These calculated values have been blurred a little, so none is exact

compound	space group	system	method	remark	result
β-silicon nitride	-	silicon-on-nitrogen antisite neighboring a hafnium dopant on a silicon site	approximate HSE06	some electrons of Hf_Si–Si_N(-3) may be the host's own; some electrons of Hf_Si(-2) may be the host's own	binding energy (positive if they attract) (Hf_Si(-2) + Si_N(-1) → Hf_Si–Si_N(-3)) -0.24 eV
alpha-quartz SiO2	P3221	vacancy of O next to interstitial H	approximate HSE06	v_O–H_i(+3) is lower with its parts further apart; v_O–H_i(+3) may not be converged	binding energy (positive if they attract) (v_O(+2) + H_i(+1) → v_O–H_i(+3)) -1.69 eV